Ge/GaP1−xSbx (x = 0.375) heterojunction grown on Si0.125Ge0.875(110); ML-HSE06 + spin-orbit coupling (remark: this method failed a lab check); conduction band offset ΔE_c (positive if lower in the first layer): 0.23 eV
non-crystalline CoAlB (atomic ratio Co:Al:B = 70:22:8); ML-r²SCAN (remark: a learned potential made the glass; the modulus is about 15% above a fully relaxed glass's); E: 156 GPa
amorphous Si79C21 oxide; ML-r2SCAN with HSE06's shift (remark: a learned potential made the glass; this method failed a lab check); predicted Tauc bandgap E_g: 7.73 eV
CaPtCu2Si [Imm2]; ML-HSE; predicted band gap: 0.00 eV
Mg2Mn5B4 [Pbam], neutral Mg vacancy, Mg-rich; ML-r²SCAN; E_form: 1.83 eV
La-doped Ag at 850 K; ML-r²SCAN; GB segregation free energy: -0.88 eV
TiO2 (titanium dioxide) [Imma], Nb_Ti center; ML-HSE (remark: further charges may be stable); acceptor level (0/−) above E_v: 4.08 eV
SrCeGeCl2 [P3m1]; ML-HSE; predicted band gap: 0.73 eV
La–Zn–Ba–O glass (29.8 at.% La, 8.9 at.% Zn, 3.8 at.% Ba and 57.4 at.% O); ML-r2SCAN with HSE06's shift (remark: a learned potential made the glass; this method failed a lab check); predicted Tauc bandgap E_g: 4.45 eV
PbSn0.5Ti0.5O3/KNbO3 on PbZr0.25Sn0.75O3(001); an ML model of a dielectric-dependent hybrid + spin-orbit coupling (remark: this method failed a lab check); valence band offset ΔE_v (positive if lower in the second layer): 0.44 eV
non-crystalline CoYB (atomic ratio Co:Y:B = 71:19:10); ML-r²SCAN (remark: a learned potential made the glass; the modulus is about 15% above a fully relaxed glass's); E: 101 GPa
Si–Sc–Al–Y–O glass (14.5 at.% Si, 11.5 at.% Sc, 5.6 at.% Al, 5.6 at.% Y and 62.9 at.% O); ML-r²SCAN (remark: a learned potential made the glass); predicted electronic band gap taking tail states into account: 4.39 eV
Ga–Sc–O glass (34.8 at.% Ga, 5.2 at.% Sc and 60 at.% O); an ML model of a learned potential; mass density ρ_m: 4.24 g/cm3
Ba2CaWN4 [Pmn21]; ML-r²SCAN; optical permittivity ε_opt: 5.07
Fe3Ti in contact with a-HfO2; ML-r²SCAN (remark: a learned potential made the glass); unrelaxed work of separation: 3.20 J/m2
interface between HfAl3 and InGaAs2(110); ML-r²SCAN; interfacial energy σ: 0.95 J/m2
Cd3HgSe3Te [P-3]; ML-r2SCAN+rVV10; formation enthalpy: -0.52 eV per atom
Cu3Ca4ScO12 [Im-3]; ML-r²SCAN; modulus of elasticity in shear: 46.3 GPa
PaC2 [I4/mmm], (001) surface; ML-r²SCAN; surface energy γ: 1.68 J/m2
Tc2IrAu2O8 [Pmmn], neutral O vacancy, O-rich; ML-r²SCAN; E_form: 2.93 eV
Pm-3m RuAl(100) contact on P2_1/c As2Se3(010); ML-r2SCAN+rVV10 with HSE06 band edges (remark: this method failed a lab check); n-type barrier height: 1.19 eV
Te–Ge–W–O glass (17.9 at.% Te, 7.9 at.% Ge, 5.7 at.% W and 68.6 at.% O); ML-r2SCAN with HSE06's shift (remark: a learned potential made the glass; this method failed a lab check); predicted Tauc bandgap E_g: 3.74 eV
Nb–Bi–Si–O glass (18.1 at.% Nb, 12 at.% Bi, 2.3 at.% Si and 67.7 at.% O); ML-r2SCAN with HSE06's shift (remark: a learned potential made the glass; this method failed a lab check); predicted Tauc bandgap E_g: 3.90 eV
P6_3/mmc Ru(10-10) with an Im-3m Fe(110) overlayer; ML-r2SCAN+rVV10 (remark: this method failed a lab check); interface separation energy: 5.49 J/m2